# Values estimated by a neural network for real and hypothetical materials (not simulated directly)

We ran ML-r2SCAN with hybrid band edges on a-CeO<sub>2</sub>/1L WS<sub>2</sub> (remark: a learned potential made the glass; this method failed a lab check) and found that its electron barrier height is 0.6 eV.
When a (001)-oriented surface of tetragonal Zr<sub>2</sub>MoPd (space group #123) is calculated with an ML model of the study of adsorption in HSE06+D4 (starting from r2SCAN's structures), the adsorption energy of sulfur from HSE06 with the D4 dispersion correction is -3.8 eV.
When H solute in Au at 450 K is calculated with ML-r2SCAN, the grain-boundary segregation free energy ΔG<sub>seg</sub> is -0.1 eV.
When the Ga<sub>0.25</sub>Al<sub>0.75</sub>P/AlP heterojunction, (001) orientation, at the in-plane lattice constant of Al<sub>0.75</sub>Ga<sub>0.25</sub>Sb is calculated with ML-HSE06+SOC (remark: this method failed a lab check), the CBO (AlP relative to Al<sub>0.75</sub>Ga<sub>0.25</sub>P) is 0.0 eV.
When Au<sub>2</sub>Ga/SiGe(001) is calculated with ML-r2SCAN, the interfacial energy γ is 0.4 J/m².
We ran ML-r2SCAN on crystalline TiNbC<sub>2</sub>/a-ZrO<sub>2</sub> (remark: a learned potential made the glass; this method failed a lab check) and found that its WF_eff is 4.1 eV.
When the Ga<sub>0.4375</sub>In<sub>0.5625</sub>As/Al<sub>0.3125</sub>Ga<sub>0.6875</sub>P heterojunction, (001) orientation, at the in-plane lattice constant of InAs<sub>0.375</sub>P<sub>0.625</sub> is calculated with ML-HSE06+SOC (remark: this method failed a lab check), the VBO (In<sub>0.5625</sub>Ga<sub>0.4375</sub>As relative to Ga<sub>0.6875</sub>Al<sub>0.3125</sub>P) is 0.2 eV.
When the 1T-TaSe<sub>2</sub>–1L PbI<sub>2</sub> interface is calculated with ML-r2SCAN+rVV10, the unrelaxed W<sub>sep</sub> is 0.2 J/m².
We ran ML-HSE06 on a Hg interstitial (Hg<sub>i</sub>) in tetragonal Hg<sub>4</sub>BeSe<sub>5</sub> (space group #82) (remark: further charges may be stable) and found that its transition level ε(0/+) measured from the VBM is 0.6 eV.
We ran ML-r2SCAN on triclinic HfTi<sub>2</sub>PdPt<sub>2</sub>O<sub>10</sub> (space group #2) (at 300 K) and found that its lattice thermal conductivity κ<sub>l</sub> in the absence of isotopic disorder is 8 W m⁻¹ K⁻¹.
We ran ML-r2SCAN+rVV10 with HSE06 band edges on monolayer SnS on In(001) (remark: this method failed a lab check) and found that its n-type Schottky barrier is 0.8 eV.
When a Li-for-Zn substitution (Li<sub>Zn</sub>) in rhombohedral SrZn(CO<sub>3</sub>)<sub>2</sub> (space group #148) is calculated with ML-DD-RSH-CAM (remark: further charges may be stable), the transition level ε(-/0) measured from the VBM is 2.2 eV.
We ran ML-DD-RSH-CAM on interstitial As in Sr2As2O7 (space group Imma) (remark: further charges may be stable) and found that its transition level ε(0/+) measured from the VBM is 4.2 eV.
When amorphous Hf35Al32La21Y12 oxide is calculated with ML-r2SCAN+rVV10 (remark: a learned potential made the glass), the density is 6.5 g cm⁻³.
When the (101) surface of Sn4AgBr2 (space group Cmcm) is calculated with ML-r2SCAN, the work function is 4.4 eV.
When glassy 77TeO<sub>2</sub>–23TiO<sub>2</sub> (mol%) is calculated with ML-r2SCAN (remark: a learned potential made the glass), the static relative permittivity is 24.
When glassy Si<sub>0.72</sub>B<sub>0.28</sub>O<sub>0.93</sub>N<sub>0.62</sub> is calculated with ML-r2SCAN+rVV10 (remark: a learned potential made the glass), the ΔE<sub>form</sub> is -2.0 eV per atom.
When the (011) surface of Ti2ZrSb (space group Cmcm) is calculated with ML-r2SCAN, the surface formation energy is 1.7 J/m².
When rhombohedral Y<sub>9</sub>Sc<sub>2</sub>In<sub>3</sub>S<sub>21</sub> (space group #146) (temperature: 300) is calculated with ML-r2SCAN, the Tr(κ<sub>L</sub>)/3 of the isotopically pure material at room temperature (BTE, r2SCAN functional) is 1.6 W m⁻¹ K⁻¹.
When monoclinic Sb<sub>2</sub>Mo<sub>3</sub>O<sub>12</sub> (space group #14) is calculated with ML-r2SCAN+rVV10, the compression modulus is 33 GPa.
When the (11-2) surface of NiCrTe4 (space group C2/m) is calculated with ML-r2SCAN+rVV10, the work function is 5.0 eV.
When a (11-2)-oriented surface of monoclinic LiO<sub>3</sub> (space group #14) is calculated with ML-r2SCAN+rVV10, the surface formation energy is 0.3 J/m².
We ran ML-r2SCAN+rVV10 on HfO<sub>2</sub>(001) [P4<sub>2</sub>/nmc] with a Ba<sub>2</sub>PdF<sub>6</sub>(100) [Cmce] overlayer (remark: this method failed a lab check) and found that its work per unit area to separate the interface into two free surfaces is 1.3 J/m².
When tetragonal ZrSc<sub>3</sub>Rh<sub>3</sub>Se<sub>8</sub>O<sub>6</sub> (space group #119) is calculated with ML-r2SCAN, the plasma frequency ω<sub>p</sub> is 3.2 eV.